Every entry in this file is a machine-learned estimate of what the listed functional would return, not a calculated or measured result. Some random noise has been added.

We consider one H atom in an interstitial position at an interface site in the TaN/Si(111) stack (remark: an idealized interface), for which the surrogate r2SCAN segregation energy (dopant energy at the best interface site minus that inside the semiconductor) is -1.5 eV.
For a system consisting of interstitial Nb located at the Si(001)/amorphous Sc0.9Al0.1O1.5 boundary (remark: an idealized interface; a learned potential made the glass), the surrogate r2SCAN segregation energy is -0.08 eV.
Going by surrogate r2SCAN, the interface segregation energy (referenced to the dopant inside the semiconductor, negative if the best interface site attracts it) for Sn occupying one Si site at the interface that SiGe(110) forms with TiAl (L10) (remark: an idealized interface) should be -0.47 eV.
In this work, the incremental binding energy (separate cluster and interstitial minus the combined complex, all neutral) for interstitial Zr bound to the vacancy-dopant cluster BeV in silicon at the surrogate HSE06 level is about 3.9 eV.
In this work, the segregation energy per atom (most stable interface position minus a position inside the semiconductor) for As on the Si sublattice at the boundary between SiGe(001) and a film of ErAs (rock salt) (remark: an idealized interface) at the surrogate r2SCAN level is -1.3 eV.
In this work, the work of separation (relaxed, with the impurity staying on whichever surface gives the lower energy) for the NiAl(110)/N-ended Ta2N(-12-11) (ε-Fe2N structure) interface with 3.9e14 F atoms per square centimetre (remark: this method has passed no lab check, and failed one on pairs that react) at the surrogate r2SCAN+rVV10 level is 1.63 J/m².
Next is substitutional Re as a nearest neighbour of the H_i defect in germanium (remark: all defects neutral), where surrogate HSE06 puts the defect-pair binding energy at 2.2 eV.
When the Sn(100)/C49-type TiSi2(001) interface with a sheet density of 9.5e14 Al atoms per cm² (remark: this method has passed no lab check, and failed one on pairs that react) is treated with surrogate r2SCAN+rVV10, the relaxed work of separation is 1.3 J/m2.
Question: For a substitutional As atom at the plane of contact between VN and Si(110) (remark: an idealized interface), what is the best-site segregation energy in surrogate r2SCAN? Answer: -0.7 eV.
The surrogate r2SCAN number for the segregation energy of the Yb (fcc)/Si(110) heterointerface hosting a single Ni interstitial (remark: an idealized interface) is about -1.88 eV.
For the relaxed work of separation of Tl(0001) on MoSi2(001) (molybdenum disilicide structure) with Mg impurities at 2.0e14 cm⁻² between them (remark: this method has passed no lab check, and failed one on pairs that react), surrogate r2SCAN+rVV10 yields 1.4 J/m2.
